At the ML-r2SCAN+rVV10 level, orthorhombic BaTiO₃ (010) covered by CaPdF₆ (01-12) (remark: this method failed a lab check) shows an ideal work of separation of 1.1 J m⁻².

At the ML-r2SCAN+rVV10 level, MgO (100) covered by PtO₂ (010) (remark: this method failed a lab check) shows an ideal work of separation of 1.2 J m⁻².

According to ML-r2SCAN+rVV10, SrO (100) covered by Ti₂O (10-10) (remark: this method failed a lab check) has an ideal work of separation of 1.7 J m⁻².

At the ML-r2SCAN+rVV10 level, P-3m1 PtSe2(0001) on R-3m GeSb2Te4(0001) (remark: this method failed a lab check) shows an ideal work of separation of 0.3 J m⁻².